Surrogate-model predictions

At the ML-predicted r2SCAN+rVV10 level, P6222 NbGe2(0001) on P63/mmc Cr2AlC(0001) shows a work of separation of 5.12 J/m².
At the ML-predicted r2SCAN+rVV10 level, a film of MgCN₂ (011̄2) on BaMg₂Bi₂ (101̄1) shows a work of separation of 0.51 J/m².
According to ML-predicted r2SCAN+rVV10, a film of Pt₂Si (101) on In (110) has a work of separation of 2.23 J/m².
At the ML-predicted r2SCAN+rVV10 level, Fm-3m Ir2P(100) on Fd-3m HfMo2(111) shows a work of separation of 6.57 J/m².
According to ML-predicted r2SCAN+rVV10, a film of LuRh₂ (111) on Rh (110) has a work of separation of 4.3 J/m².
According to ML-predicted r2SCAN+rVV10, a film of TaB (001) on Gd₂BiO₂ (101) has a work of separation of 2.3 J/m².
At the ML-predicted r2SCAN+rVV10 level, a film of Li₂S (110) on ZrMo₂O₈ (001) shows a work of separation of 0.9 J/m².
According to ML-predicted r2SCAN+rVV10, a film of Cu₂WS₄ (001) on CaO (100) has a work of separation of 0.33 J/m².
According to ML-predicted r2SCAN+rVV10, I-4 ZnAl2Te4(100) on I-42m Cu2CdSiTe4(001) has a work of separation of 0.31 J/m².
According to ML-predicted r2SCAN+rVV10, a film of Zr₂Ni (211) on VRh₃ (100) has a work of separation of 4.92 J/m².
According to ML-predicted r2SCAN+rVV10, a film of CaGeN₂ (001) on Y₃TaO₇ (010) has a work of separation of 1.98 J/m².
According to ML-predicted r2SCAN+rVV10, a film of ThN (111) on SrY₂O₄ (100) (remark: this method failed a lab check: work of separation) has a work of separation of 1.31 J/m².